## V3Rh contact on silicon(110)
ML-r2SCAN with HSE06 band edges results
remark: this method failed a lab check
barrier height ΦBn: 0.56 eV

## VNi3 contact on cadmium telluride (001)
ML-r2SCAN with HSE06 band edges results
remark: this method failed a lab check
barrier height ΦBn: 0.50 eV

## Mo3Ge contact on gallium nitride (000-1)
ML-r2SCAN with HSE06 band edges results
remark: this method failed a lab check
barrier height ΦBn: 0.89 eV

## MoNi3 on Ge(110)
ML-r2SCAN with HSE06 band edges results
remark: this method failed a lab check
barrier height ΦBn: 0.54 eV

## titanium aluminum carbide 312 contact on diamond(110)
ML-r2SCAN with HSE06 band edges results
remark: this method failed a lab check
barrier height ΦBn: 4.52 eV

## Zr2Rh on InGaP2(110)
ML-r2SCAN with HSE06 band edges results
remark: this method failed a lab check
barrier height ΦBn: 0.76 eV

## NbNi3 contact on β-Ga2O3(001)
ML-r2SCAN with HSE06 band edges results
remark: this method failed a lab check
barrier height ΦBn: 0.36 eV

## Sc5Si3 on H-terminated diamond(001)
ML-r2SCAN with HSE06 band edges results
remark: this method failed a lab check
barrier height ΦBn: 4.53 eV

## dimolybdenum nitride contact on silicon(001)
ML-r2SCAN with HSE06 band edges results
remark: this method failed a lab check
barrier height ΦBn: 0.56 eV

## ZrNi contact on cadmium sulfide (10-10)
ML-r2SCAN with HSE06 band edges results
remark: this method failed a lab check
barrier height ΦBn: 0.05 eV

## lanthanum monogermanide contact on germanium(110)
ML-r2SCAN with HSE06 band edges results
remark: this method failed a lab check
barrier height ΦBn: 0.61 eV

## ZrOs2 contact on aluminum antimonide (110)
ML-r2SCAN with HSE06 band edges results
remark: this method failed a lab check
barrier height ΦBn: 0.77 eV

## CuZn contact on AlGaAs2(001)
ML-r2SCAN with HSE06 band edges results
remark: this method failed a lab check
barrier height ΦBn: 0.98 eV

## ZrNi2Ga on InAlP2(001)
ML-r2SCAN with HSE06 band edges results
remark: this method failed a lab check
barrier height ΦBn: 0.94 eV

## nickel monosilicide contact on 6H-SiC(000-1)
ML-r2SCAN with HSE06 band edges results
remark: this method failed a lab check
barrier height ΦBn: 1.48 eV

## TaPd2 contact on 4H-SiC(000-1)
ML-r2SCAN with HSE06 band edges results
remark: this method failed a lab check
barrier height ΦBn: 1.24 eV

## ScSn2 contact on 6H-SiC(000-1)
ML-r2SCAN with HSE06 band edges results
remark: this method failed a lab check
barrier height ΦBn: 1.22 eV

## strontium monogermanide contact on InAlAs2(001)
ML-r2SCAN with HSE06 band edges results
remark: this method failed a lab check
barrier height ΦBn: 0.24 eV

## BeCu contact on aluminum nitride (000-1)
ML-r2SCAN with HSE06 band edges results
remark: this method failed a lab check
barrier height ΦBn: 2.58 eV

## HfRu contact on silicon(110)
ML-r2SCAN with HSE06 band edges results
remark: this method failed a lab check
barrier height ΦBn: 0.41 eV

## nickel monosilicide contact on c-BN(001)
ML-r2SCAN with HSE06 band edges results
remark: this method failed a lab check
barrier height ΦBn: 3.03 eV

## Ti2Pd contact on diamond(110)
ML-r2SCAN with HSE06 band edges results
remark: this method failed a lab check
barrier height ΦBn: 4.29 eV

## chromium monosilicide contact on N-terminated diamond(001)
ML-r2SCAN with HSE06 band edges results
remark: this method failed a lab check
barrier height ΦBn: 3.19 eV

## TiNi3 on ZnO(10-10)
ML-r2SCAN with HSE06 band edges results
remark: this method failed a lab check
barrier height ΦBn: -0.16 eV

## vanadium digermanide contact on SiGe(001)
ML-r2SCAN with HSE06 band edges results
remark: this method failed a lab check
barrier height ΦBn: 0.72 eV

## TaSn2 on Si(001)
ML-r2SCAN with HSE06 band edges results
remark: this method failed a lab check
barrier height ΦBn: 0.53 eV

## molybdenum monoboride contact on AlGaN2(000-1)
ML-r2SCAN with HSE06 band edges results
remark: this method failed a lab check
barrier height ΦBn: 1.31 eV

## Zr5Pb3 contact on SiGe(110)
ML-r2SCAN with HSE06 band edges results
remark: this method failed a lab check
barrier height ΦBn: 0.56 eV

## diruthenium phosphide contact on germanium(110)
ML-r2SCAN with HSE06 band edges results
remark: this method failed a lab check
barrier height ΦBn: 0.50 eV

## yttrium dodecaboride contact on silicon(111)
ML-r2SCAN with HSE06 band edges results
remark: this method failed a lab check
barrier height ΦBn: 0.46 eV

## nickel diarsenide contact on 3C-SiC(001)
ML-r2SCAN with HSE06 band edges results
remark: this method failed a lab check
barrier height ΦBn: 0.58 eV

## Ta2Co on c-BN(110)
ML-r2SCAN with HSE06 band edges results
remark: this method failed a lab check
barrier height ΦBn: 3.04 eV